Values estimated by a neural network for real and hypothetical materials:

Calculations on chlorine substituting for selenium (Cl_Se) in Nb2Se9 in P-1 with ML-DD-RSH-CAM (remark: further charges may be stable) yield a transition level ε(0/+1) measured from the VBM of 0.23 eV. Calculations on a titanium-site vacancy (V_Ti) in GeTi2O6 in C2/m with ML-r2SCAN with HSE06 band edges (remark: further charges may be stable) yield a transition level ε(0/+1) measured from the VBM of 1.26 eV. With ML-r2SCAN with HSE06 band edges, we obtain for N on O's site in SrGeTeO6 in P312 (remark: further charges may be stable) a transition level ε(0/+1) measured from the VBM of 1.37 eV. With ML-DD-RSH-CAM, we obtain for ruthenium substituting for indium (Ru_In) in zinc indate in Fd-3m (remark: further charges may be stable) a transition level ε(0/+1) measured from the VBM of 2.99 eV. With ML-HSE06, we obtain for a cesium-site vacancy (V_Cs) in polar Dion–Jacobson phase CsNdNb2O7 (remark: further charges may be stable; 4f levels left out) a transition level ε(0/+1) measured from the VBM of 0.62 eV. With ML-HSE06, we obtain for magnesium substituting for copper (Mg_Cu) in Cu2SiSe3 in Cc (remark: further charges may be stable) a transition level ε(0/+1) measured from the VBM of 1.36 eV. Calculations on yttrium substituting for calcium (Y_Ca) in calcium selenate in Cmcm with ML-r2SCAN with HSE06 band edges (remark: further charges may be stable) yield a transition level ε(0/+1) measured from the VBM of 4.13 eV. With ML-HSE06, we obtain for an oxygen-site vacancy (V_O) in MgAl3SbO8 in P2_1/m (remark: further charges may be stable) a transition level ε(0/+1) measured from the VBM of 2.39 eV. Calculations on O vacancy in Gd2O3 in Ia-3 with ML-HSE06 (remark: further charges may be stable) yield a transition level ε(0/+1) measured from the VBM of 4.09 eV. Calculations on silicon substituting for gallium (Si_Ga) in AgHg2GaS4 in I-42m with ML-HSE06 (remark: further charges may be stable) yield a transition level ε(0/+1) measured from the VBM of 1.17 eV. With ML-r2SCAN with HSE06 band edges, we obtain for a nitrogen-on-rhenium antisite (N_Re) in Na3ReN3 in P2_1/c (remark: further charges may be stable) a transition level ε(0/+1) measured from the VBM of 1.00 eV. Calculations on a strontium-site vacancy (V_Sr) in SrBe3O4 in Cm with ML-r2SCAN with HSE06 band edges (remark: further charges may be stable) yield a transition level ε(0/+1) measured from the VBM of 0.83 eV. Calculations on dysprosium substituting for strontium (Dy_Sr) in SrZn2As2 in P-3m1 with ML-r2SCAN+rVV10 with HSE06 band edges (remark: further charges may be stable; 4f levels left out) yield a transition level ε(0/+1) measured from the VBM of 1.08 eV. With ML-r2SCAN with HSE06 band edges, we obtain for phosphorus substituting for germanium (P_Ge) in Ge2TaO6 in C2/c (remark: further charges may be stable) a transition level ε(0/+1) measured from the VBM of 2.67 eV. Calculations on an arsenic interstitial (As_i) in chalcopyrite-ordered InGaAs2 with ML-HSE06 (remark: further charges may be stable) yield a transition level ε(0/+1) measured from the VBM of 0.73 eV. With ML-HSE06, we obtain for an oxygen-site vacancy (V_O) in C15H18N2O2Sr in P-1 (remark: further charges may be stable) a transition level ε(0/+1) measured from the VBM of 1.16 eV. With ML-r2SCAN with HSE06 band edges, we obtain for titanium substituting for germanium (Ti_Ge) in Cu2CdGeTe2S2 in C2 (remark: further charges may be stable) a transition level ε(0/+1) measured from the VBM of 0.01 eV. Calculations on F on S's site in Sr2ScGaS5 in Cmc21 with ML-HSE06 (remark: further charges may be stable) yield a transition level ε(0/+1) measured from the VBM of 2.82 eV. With ML-DD-RSH-CAM, we obtain for an oxygen-site vacancy (V_O) in MgB4O5(OH)4·7H2O in P-1 (remark: further charges may be stable) a transition level ε(0/+1) measured from the VBM of 5.20 eV. With ML-r2SCAN with HSE06 band edges, we obtain for Cl on O's site in BaBiO2Cl in Cmcm (remark: further charges may be stable) a transition level ε(0/+1) measured from the VBM of 3.18 eV. Calculations on rhodium substituting for calcium (Rh_Ca) in double perovskite calcium magnesium tungstate with ML-r2SCAN with HSE06 band edges (remark: further charges may be stable) yield a transition level ε(0/+1) measured from the VBM of 2.78 eV. Calculations on an oxygen interstitial (O_i) in Ga4GeO8 in C2/m with ML-r2SCAN with HSE06 band edges (remark: further charges may be stable) yield a transition level ε(0/+1) measured from the VBM of 1.56 eV. Calculations on an antimony-site vacancy (V_Sb) in indium antimonide in P6_3mc with ML-HSE06 (remark: further charges may be stable) yield a transition level ε(0/+1) measured from the VBM of 0.31 eV. With ML-HSE06, we obtain for tantalum substituting for germanium (Ta_Ge) in strontium orthogermanate in P2_1/c (remark: further charges may be stable) a transition level ε(0/+1) measured from the VBM of 4.81 eV. Calculations on S on F's site in SrCu(AsO4)F in C2/c with ML-r2SCAN with HSE06 band edges (remark: further charges may be stable) yield a transition level ε(0/+1) measured from the VBM of 2.10 eV. Calculations on a carbon-site vacancy (V_C) in C16H6O8Au2 in C2/m with ML-DD-RSH-CAM (remark: further charges may be stable) yield a transition level ε(0/+1) measured from the VBM of 0.65 eV. With ML-HSE06, we obtain for a nitrogen-site vacancy (V_N) in InAl3N4 in Cm (remark: further charges may be stable) a transition level ε(0/+1) measured from the VBM of 3.33 eV. With ML-r2SCAN with HSE06 band edges, we obtain for fluorine substituting for sulfur (F_S) in cubic spinel AgIn5S8 in F-43m (remark: further charges may be stable) a transition level ε(0/+1) measured from the VBM of 0.90 eV. Calculations on arsenic substituting for selenium (As_Se) in SrSe3 in Aea2 with ML-r2SCAN+rVV10 with HSE06 band edges (remark: further charges may be stable) yield a transition level ε(0/+1) measured from the VBM of 0.08 eV. With ML-HSE06, we obtain for a phosphorus-on-aluminum antisite (P_Al) in Mg3Al5GaP8 in P3 (remark: further charges may be stable) a transition level ε(0/+1) measured from the VBM of 1.50 eV. With ML-DD-RSH-CAM, we obtain for a selenium-on-zinc antisite (Se_Zn) in defect chalcopyrite zinc indium selenide (remark: further charges may be stable) a transition level ε(0/+1) measured from the VBM of 0.74 eV. Calculations on a calcium interstitial (Ca_i) in calcium hafnate in P2_1/c with ML-r2SCAN with HSE06 band edges (remark: further charges may be stable) yield a transition level ε(0/+1) measured from the VBM of 5.54 eV.